# A fitted model's guesses for possibly hypothetical materials (not first-principles results)

When Ir2AgLa4Ac2Li (space group Cm, monoclinic) is calculated with ML-DFT-r2SCAN, the Pugh ratio (K/G) is 2.3.

We ran ML-DFT-r2SCAN on Cu2PSe3 (space group Imm2, orthorhombic) and found that its Pugh ratio (K/G) is 2.4.

We ran ML-r2SCAN+rVV10 on CdSb2 (space group P-3m1, trigonal) and found that its Pugh ratio (K/G) is 2.3.

When La3V4Rh2 (space group P-3m1, trigonal) is calculated with ML-DFT-r2SCAN, the Pugh ratio (K/G) is 2.8.

We ran ML-DFT-r2SCAN on CuCo4BaP4 (space group P-31c, trigonal) and found that its Pugh ratio (K/G) is 1.8.

When HSb(PO4)2 (space group P21/m) is calculated with ML-r2SCAN+U, the Pugh ratio (K/G) is 1.3.

When SnInZn2Ba (space group I-4m2, tetragonal) is calculated with ML-DFT-r2SCAN, the Pugh ratio (K/G) is 1.7.

When Pt9CoSc2 (space group R-3c, rhombohedral) is calculated with ML-DFT-r2SCAN, the Pugh ratio (K/G) is 2.5.

We ran ML-r2SCAN+rVV10 on Cd2TeSe (space group P3m1) and found that its Pugh ratio (K/G) is 3.6.

When Mg8Ni2Rh (space group C2/m) is calculated with ML-DFT-r2SCAN, the Pugh ratio (K/G) is 2.3.

We ran ML-DFT-r2SCAN on Sr2Pd3GdSb4 (space group P-4m2) and found that its Pugh ratio (K/G) is 3.2.

When Mn3P2 (space group P4/mbm, tetragonal) is calculated with ML-DFT-r2SCAN, the Pugh ratio (K/G) is 1.24.

We ran ML-DFT-r2SCAN on PtCrSrO6 (space group P-31c, trigonal) and found that its Pugh ratio (K/G) is 2.7.

When InCo2SbPt2 (space group R-3m, rhombohedral) is calculated with ML-DFT-r2SCAN, the Pugh ratio (K/G) is 3.3.

We ran ML-DFT-r2SCAN on InPd3Bi2Sc3 (space group Amm2, orthorhombic) and found that its Pugh ratio (K/G) is 2.8.

When Ta3ZrN6 (space group Pmc2_1, orthorhombic) is calculated with ML-DFT-r2SCAN, the Pugh ratio (K/G) is 1.9.

When InAgTi4 (space group Cmmm, orthorhombic) is calculated with ML-DFT-r2SCAN, the Pugh ratio (K/G) is 2.9.

We ran ML-r2SCAN+rVV10 on NiPb (space group R-3m, rhombohedral) and found that its Pugh ratio (K/G) is 2.6.

When Y2ZnGe8Te10Se2 (space group P63/m) is calculated with ML-r2SCAN+rVV10, the Pugh ratio (K/G) is 1.5.

When PdAg5Ti6 (space group Cmmm, orthorhombic) is calculated with ML-DFT-r2SCAN, the Pugh ratio (K/G) is 2.6.

When Ti14Al16Fe3Cu (space group P-6) is calculated with ML-DFT-r2SCAN, the Pugh ratio (K/G) is 1.5.

We ran ML-r2SCAN+rVV10 on AlLaAg2Te4 (space group I-4, tetragonal) and found that its Pugh ratio (K/G) is 4.2.

When InSnGe (space group F-43m, cubic) is calculated with ML-DFT-r2SCAN, the Pugh ratio (K/G) is 4.2.

We ran ML-DFT-r2SCAN on PtAl3ScZr (space group P-31m, trigonal) and found that its Pugh ratio (K/G) is 1.7.

We ran ML-DFT-r2SCAN on Tl5SbTe2O10 (space group P-31m, trigonal) and found that its Pugh ratio (K/G) is 2.4.

We ran ML-DFT-r2SCAN on FeAs4 (space group Cm, monoclinic) and found that its Pugh ratio (K/G) is 1.26.

When Au2V4MnSrN2 (space group R-3m, rhombohedral) is calculated with ML-DFT-r2SCAN, the Pugh ratio (K/G) is 1.7.

We ran ML-DFT-r2SCAN on Mn3Ni2 (space group P4/mbm) and found that its Pugh ratio (K/G) is 1.8.

When Pd2ScSi (space group Pnma, orthorhombic) is calculated with ML-DFT-r2SCAN, the Pugh ratio (K/G) is 2.6.

When Ir3AgCuVSc6 (space group P-3m1, trigonal) is calculated with ML-DFT-r2SCAN, the Pugh ratio (K/G) is 2.6.

We ran ML-DFT-r2SCAN on In7ThHf35CeSi18 (space group P4mm, tetragonal) and found that its Pugh ratio (K/G) is 1.7.

We ran ML-DFT-r2SCAN on Cu17S8 (space group P2) and found that its Pugh ratio (K/G) is 3.8.